1. (Sn0.87Si0.13)O2 glass: ML-r2SCAN+rVV10 (remark: a learned potential made the glass) density 6.0 g/cm³
2. Ta23.8Zr5.6O70.6 glass: ML-r2SCAN+rVV10 (remark: a learned potential made the glass) density 7.2 g/cm³
3. P21.2Ti6Si2.7O70.2 glass: ML-r2SCAN+rVV10 (remark: a learned potential made the glass) density 2.8 g/cm³
4. Ti24.6La10.5O64.9 glass: ML-r2SCAN+rVV10 (remark: a learned potential made the glass) density 4.8 g/cm³
5. silicon-arsenic-selenium glass (28 at.% Si, 27 at.% As and 45 at.% Se): ML-r2SCAN+rVV10 (remark: a learned potential made the glass) density 3.6 g/cm³
6. Ga23Sn7.1Hf7.1O62.8 glass: ML-r2SCAN+rVV10 (remark: a learned potential made the glass) density 6.5 g/cm³
7. amorphous Si58Zr42 oxynitride with 16% N: ML-r2SCAN+rVV10 (remark: a learned potential made the glass) density 3.7 g/cm³
8. Al30.5Ba11.9O57.6 glass: ML-r2SCAN+rVV10 (remark: a learned potential made the glass) density 3.8 g/cm³
9. Al19Hf10.2Si7.3O63.5 glass: ML-r2SCAN+rVV10 (remark: a learned potential made the glass) density 5.0 g/cm³
10. glassy iron-silicon-phosphorus (68 at.% Fe, 20 at.% Si and 12 at.% P): ML-r2SCAN (remark: a learned potential made the glass) density 6.7 g/cm³
11. Ta19.3Te10.8O69.9 glass: ML-r2SCAN+rVV10 (remark: a learned potential made the glass) density 6.8 g/cm³
12. Al26.1La18.9O29.7N25.3 glass: ML-r2SCAN+rVV10 (remark: a learned potential made the glass) density 4.8 g/cm³